Calculated results with some random noise added

[approximate HSE06] Al2O3 (C2/m), F hopping via vacancies, θ-phase, on O's site, paired with a vacancy of O, charge +1 (remark: At the highest saddle the closed shell isn't the lowest electronic state): diffusion barrier (along [0 1 0]) = 3.72 eV
[approximate HSE06] alpha-Ge, substitutional Sb on the Ge site directly beside one F atom in an interstitial position: binding energy (positive if they attract) (between neutral defects) = 1.21 eV
[approximate HSE06] SiGe, ordered as zinc blende (the real alloy is random), complex of arsenic at a silicon site and phosphorus on the germanium site (remark: As_Si–P_Ge(+2) can rearrange into a lower defect; As_Si–P_Ge can rearrange into a lower defect): pair binding energy at total charge +2 = -1.07 eV
[approximate HSE06] HfO2 (Pca21), Sr on Hf's site next to Y on Hf's site: transition level above valence band (0/-1) = 0.94 eV
[approximate HSE06] α-quartz SiO2, first-neighbour pair formed by a single C atom replacing Si and substitutional Sn on the Si site: complex binding energy with E_F at mid-gap = 0.21 eV
[approximate HSE06] monoclinic ZrO2, complex of one La atom in place of a host Zr atom and Hf occupying one Zr site at nearest-neighbour separation (remark: the host may rearrange around La_Zr(+2)): binding energy of the complex formed via Hf_Zr(0) + La_Zr(+2) → Hf_Zr–La_Zr(+2) = 0.04 eV
[approximate HSE06] alpha-SnO (P4/nmm), K at a Sn site paired with a vacancy on the Sn site: fixed-charge binding energy (q = -3) = -0.15 eV
[approximate HSE06] diamond, interstitial C next to interstitial H: stabilization energy of the pair in C_i(0) + H_i(-1) → C_i–H_i(-1) = 3.8 eV
[approximate HSE06] 4H-SiC (P63mc), S on C's site: +2/+1 level below the conduction band minimum = 0.52 eV
[approximate HSE06] bulk 2H-WS2, Cl on S's site next to a vacancy of S: energy of the +1/0 transition above the valence band top = 0.38 eV
[approximate HSE06] bixbyite Y2O3, V_O vacancy beside a F atom occupying an O site: binding energy associated with F_O(0) + v_O(0) → F_O–v_O(0) = -0.09 eV
[approximate r2SCAN] fcc Ni, vacancy-assisted Mo on Ni sites (with V_Ni): long-range migration barrier (in all three dimensions) = 1.25 eV
[approximate HSE06] wurtzite ZnO (P63mc), Mg_Zn-N_O complex: reaction energy gain for Mg_Zn(0) + N_O(-1) → Mg_Zn–N_O(-1) = -0.43 eV
[approximate r2SCAN] GaN, interstitial Mo atom in charge state +2, wurtzite, unpaired electrons: 2: migration barrier (within the (0 0 1) plane) = 1.22 eV
[approximate HSE06] wurtzite AlN, extra, interstitial H atom paired with an extra, interstitial N atom: transition level above valence band (+2/+1) = 0.39 eV
[approximate HSE06] β-Si3N4, single Ge atom replacing Si in the first coordination shell of P at a site normally held by Si (remark: Ge_Si–P_Si(-3) has rearranged away from the named sites; some electrons of Ge_Si–P_Si(-3) may be the host's own; Ge_Si–P_Si(-5) has rearranged away from the named sites; some electrons of Ge_Si–P_Si(-5) may be the host's own; Ge_Si–P_Si(-5) may not be converged): thermodynamic charge transition level (-3/-5) from the valence band = 5.79 eV
[approximate HSE06] anatase TiO2, F replacing an O atom paired with an Y atom occupying a Ti site: binding energy of the complex formed via F_O(+1) + Y_Ti(-1) → F_O–Y_Ti(0) = 0.63 eV
[approximate r2SCAN] GaP (F-43m), interstitial Au diffusion, zinc-blende, charge -1: rate-limiting migration barrier (in all three dimensions) = 1.17 eV
[approximate HSE06] rock-salt MgO, Ga on Mg's site: ε(+1/-1) − E_V = 6.2 eV
[approximate HSE06] zinc-blende ZnS (F-43m), Cl_S-V_Zn pair: binding energy evaluated at the conduction band's bottom = 1.86 eV
[approximate HSE06] crystalline InGaZnO4, with Ga and Zn ordered in rows, complex of Si in place of one Ga atom and Sn at a Ga site: complex binding energy with E_F at the valence band's top = -0.43 eV
[approximate HSE06] rutile GeO2, V_O defect and Si occupying one Ge site side by side: energy lowering upon pairing, Si_Ge(0) + v_O(0) → Si_Ge–v_O(0) = 0.23 eV
[approximate HSE06] HfZrO4 (Pc), Sr_Hf-W_Hf complex, an ordered alloy (remark: the host may rearrange around Sr_Hf–W_Hf(+2)): binding energy (positive if they attract) (Sr_Hf(0) + W_Hf(+2) → Sr_Hf–W_Hf(+2)) = 0.33 eV
[approximate HSE06] zinc-blende CdTe, P on Te's site next to interstitial H: binding energy of the neutral pair = 2.92 eV
[approximate r2SCAN] CaF2 (Fm-3m), Br_int with charge -1, fluorite-type: migration barrier (within the (1 1 1) plane) = 0.08 eV
[approximate HSE06] molybdenite (MoS2) (P63/mmc), single S vacancy immediately neighbouring the Nb_Mo substitutional defect: -1/-2 thermodynamic level (from VBM) = 1.41 eV
[approximate HSE06] zinc-blende GaAs, As on Ga's site next to Zn on Ga's site: 0/-1 level relative to the VBM = 0.85 eV
[approximate r2SCAN] bixbyite Sc2O3, Cl on the O site paired with a O vacancy in the +3 charge state: energy barrier for diffusion (excluding formation) (in all three dimensions) = 2.01 eV
[approximate HSE06] zinc-blende GaSb, substitutional Be on the Ga site as a nearest neighbour of Ga substituting for Sb: binding energy when E_F lies at the conduction band's bottom = -0.62 eV
[approximate HSE06] SrTiO3 (I4/mcm), N(i) [-1], tetragonal: long-range migration barrier (in all three dimensions) = 1.05 eV
[approximate r2SCAN] zinc-blende ZnTe, diffusing Co interstitials carrying total charge +1, unpaired electrons: 2 (remark: The search reached its limit of time before it had tried every likely hop, so a lower path is likelier than usual): migration barrier (in all three dimensions) = 0.81 eV
[approximate r2SCAN] Ir, interstitially diffusing H, fcc: rate-limiting migration barrier (in all three dimensions) = 0.6 eV